# Values estimated by a neural network (not first-principles results)

We ran ML-r2SCAN with HSE06 band edges on the point defect Si_i in wadeite-type Tl2TiSi3O9 (in the growth that favours it most) (remark: further charges may be stable) and found that its defect formation energy with EF halfway between the VBM and CBM is 3.96 eV.

When the point defect O_P in Cu4SnP8 (No. 88) (in the growth that favours it most) is calculated with ML-r2SCAN with HSE06 band edges (remark: further charges may be stable), the defect formation energy with EF halfway between the VBM and CBM is 2.10 eV.

We ran ML-r2SCAN+rVV10 with HSE06 band edges on P on Sn's site in CsZn2SnP3 (Ama2) (in the growth that favours it most) (remark: further charges may be stable) and found that its defect formation energy with EF halfway between the VBM and CBM is 1.06 eV.

We ran ML-r2SCAN with HSE06 band edges on Ga vacancy in BaCa2GaO4F (I4/mcm) (in the growth that favours it most) (remark: further charges may be stable) and found that its defect formation energy with EF halfway between the VBM and CBM is 1.47 eV.

When C vacancy in P5H8C2NO8 (P21/c) (in the growth that favours it most) is calculated with ML-r2SCAN with HSE06 band edges (remark: further charges may be stable), the defect formation energy with EF halfway between the VBM and CBM is 1.40 eV.

When Cr on Ge's site in KBaAg6Ge2AuS13 (Pbcm) (in the growth that favours it most) is calculated with ML-r2SCAN with HSE06 band edges (remark: further charges may be stable), the defect formation energy with EF halfway between the VBM and CBM is 0.86 eV.

We ran an ML model of the study of a defect (r2SCAN, against HSE06's band edges) on the point defect C_P in ZnAlPSe (No. 160) (remark: further charges may be stable) and found that its defect formation energy (DFE) with EF at the center of the band gap, under defect-favoring growth conditions is 1.23 eV.

We ran ML-r2SCAN with HSE06 band edges on the point defect H_S in Dy3GaS6 (No. 36) (in the growth that favours it most) (remark: further charges may be stable) and found that its defect formation energy with EF halfway between the VBM and CBM is 1.43 eV.

When the point defect Sb_Te in Ga2TeSe2 (No. 109) is calculated with an ML model of the study of a defect (r2SCAN, against HSE06's band edges) (remark: further charges may be stable), the defect formation energy (DFE) with EF at the center of the band gap, under defect-favoring growth conditions is 0.94 eV.

We ran ML-r2SCAN with HSE06 band edges on the point defect V_Ba in BaZrN2 (No. 129) (in the growth that favours it most) (remark: further charges may be stable) and found that its defect formation energy with EF halfway between the VBM and CBM is 3.29 eV.

When O vacancy in Y2Zr4O11 (Cm) (in the growth that favours it most) is calculated with ML-r2SCAN with HSE06 band edges (remark: further charges may be stable), the defect formation energy with EF halfway between the VBM and CBM is -1.58 eV.

We ran ML-r2SCAN with HSE06 band edges on Re on La's site in Ba2LaTaO6 (P21/c) (in the growth that favours it most) (remark: further charges may be stable) and found that its defect formation energy with EF halfway between the VBM and CBM is -0.45 eV.

We ran ML-r2SCAN+rVV10 with HSE06 band edges on the point defect B_V in Gd8Lu7VO24 (No. 2) (in the growth that favours it most) (remark: further charges may be stable) and found that its defect formation energy with EF halfway between the VBM and CBM is 1.62 eV.

We ran ML-r2SCAN with HSE06 band edges on the point defect V_As in Ba2SiAs2 (No. 14) (in the growth that favours it most) (remark: further charges may be stable) and found that its defect formation energy with EF halfway between the VBM and CBM is 1.24 eV.

When the point defect N_Si in SiS2 (No. 164) is calculated with an ML model of the study of a defect (r2SCAN+rVV10, against HSE06's band edges) (remark: further charges may be stable), the defect formation energy (DFE) with EF at the center of the band gap, under defect-favoring growth conditions is 3.63 eV.

When Sb vacancy in HoSbS3 (P21/m) (in the growth that favours it most) is calculated with ML-r2SCAN+rVV10 with HSE06 band edges (remark: further charges may be stable), the defect formation energy with EF halfway between the VBM and CBM is 0.75 eV.

We ran ML-r2SCAN with HSE06 band edges on Nd on Pr's site in Pr3ONS2 (C2/m) (in the growth that favours it most) (remark: further charges may be stable) and found that its defect formation energy with EF halfway between the VBM and CBM is 0.23 eV.

We ran ML-r2SCAN+rVV10 with HSE06 band edges on the point defect Al_Zr in ordered Hf0.75Zr0.25S2 (No. 166) (in the growth that favours it most) (remark: further charges may be stable) and found that its defect formation energy with EF halfway between the VBM and CBM is 0.96 eV.

When the point defect Li_Ca in BaCa5S6 (No. 12) (in the growth that favours it most) is calculated with ML-r2SCAN+rVV10 with HSE06 band edges (remark: further charges may be stable), the defect formation energy with EF halfway between the VBM and CBM is 0.20 eV.

When the point defect H_i in Ba2BiInS5 (No. 36) (in the growth that favours it most) is calculated with ML-r2SCAN+rVV10 with HSE06 band edges (remark: further charges may be stable), the defect formation energy with EF halfway between the VBM and CBM is 1.11 eV.

When the point defect As_Te in Nb2SiTe4 (No. 14) (in the growth that favours it most) is calculated with ML-r2SCAN+rVV10 with HSE06 band edges (remark: further charges may be stable), the defect formation energy with EF halfway between the VBM and CBM is 0.49 eV.

We ran ML-r2SCAN with HSE06 band edges on Mn vacancy in TbMnMo5S8 (P1) (in the growth that favours it most) (remark: further charges may be stable) and found that its defect formation energy with EF halfway between the VBM and CBM is 0.20 eV.

We ran ML-r2SCAN with HSE06 band edges on the point defect W_Ta in tri-alpha-PbO2-type ZnTa2O6 (in the growth that favours it most) (remark: further charges may be stable) and found that its defect formation energy with EF halfway between the VBM and CBM is -0.65 eV.

We ran an ML model of the study of a defect (r2SCAN, against HSE06's band edges, with one trapped carrier's self-interaction removed) on H on O's site in CuBiO2 (R-3m) (remark: further charges may be stable) and found that its defect formation energy (DFE) with EF at the center of the band gap, under defect-favoring growth conditions is 1.68 eV.